Surrogate-model predictions

estimated r²SCAN+rVV10 predicts that P3m1 CuScS2(11-20) on R-3m LaCuO2(01-12) has a work of separation of 1.2 J m⁻².
estimated r²SCAN+rVV10 predicts that I4/mmm Hf3Te2(001) on C2/m Sb2AsS2(20-1) (remark: this method failed a lab check: work of separation) has a work of separation of 0.4 J m⁻².
estimated r²SCAN+rVV10 gives a Tm(10-11)/Nb6C5(110) junction a work of separation of 3.9 J m⁻².
estimated r²SCAN+rVV10 predicts that a Ba2ZrS4(001)/MgS(100) junction has a work of separation of 0.5 J m⁻².
estimated r²SCAN+rVV10 gives a Nb3B4(001)/cubic TaN(100) junction a work of separation of 2.9 J m⁻².
estimated r²SCAN+rVV10 predicts that a ZrRh3(111)/TiTe2(0001) junction has a work of separation of 1.9 J m⁻².
estimated r²SCAN+rVV10 predicts that Im-3m Nb(110) on Pnma LaGaO3(001) (remark: this method failed a lab check: work of separation) has a work of separation of 2.7 J m⁻².
estimated r²SCAN+rVV10 gives a Nb5Ge3(110)/Zr3GeO8(001) junction (remark: this method failed a lab check: work of separation) a work of separation of 2.4 J m⁻².
estimated r²SCAN+rVV10 predicts that P-4m2 CdZnTe2(100) [zincblende (110)] on Cc Ga2Se3(010) has a work of separation of 0.3 J m⁻².
estimated r²SCAN+rVV10 gives a Cu2SnTe3(010)/YNi2(100) junction a work of separation of 2.6 J m⁻².